Surrogate-model predictions for possibly hypothetical materials (not first-principles results).

ML-r2SCAN+rVV10 and r2SCAN gives trigonal YScTe3 (space group P-31m) an effective mass of the electron polaron of 0.79 m₀.
ML-r2SCAN predicts that Cs4PbO4 (space group P-1) has an effective mass of the electron polaron of 0.98 m₀.
ML-r2SCAN predicts that CaZr(BO3)2 (space group R-3) has an effective mass of the electron polaron of 7.1 m₀.
ML-r2SCAN+rVV10 and r2SCAN predicts that monoclinic RaPO3F (space group P21/c) has an effective mass of the electron polaron of 1.00 m₀.
ML-r2SCAN predicts that rhombohedral WTa2Ba4O12 (space group R3m) has an effective mass of the electron polaron of 3.26 m₀.
ML-r2SCAN predicts that triclinic ScSm4NaGe2O12 (space group P1) has an effective mass of the electron polaron of 0.86 m₀.
ML-r2SCAN+rVV10 and r2SCAN predicts that orthorhombic CdAlKTe3 (space group Cmcm) has an effective mass of the electron polaron of 0.398 m₀.
ML-r2SCAN+rVV10 and r2SCAN predicts that trigonal MoW2O2S4 (space group P3m1) has an effective mass of the electron polaron of 0.68 m₀.
ML-r2SCAN+rVV10 and r2SCAN predicts that monoclinic SeP (space group C2/m) has an effective mass of the electron polaron of 0.42 m₀.
ML-r2SCAN predicts that triclinic Hf3PoO8 (space group P1) has an effective mass of the electron polaron of 4.1 m₀.
ML-r2SCAN gives triclinic NbInF8 (space group P-1) an effective mass of the electron polaron of 14.0 m₀.
ML-r2SCAN gives monoclinic Bi7Na7TeO17 (space group C2) an effective mass of the electron polaron of 1.56 m₀.